Machine-learning estimates for materials that may not exist

compound; symmetry; method; modulus of rigidity [GPa]
orthorhombic La3Au2Ga3; Cmcm, orthorhombic; ML-DFT (r2SCAN); 25.6